{"compound": "Ca₃La₂UO₉", "space_group": "P3̄m1", "method": "ML-HSE06", "net magnetization [μB per atom]": 0.00}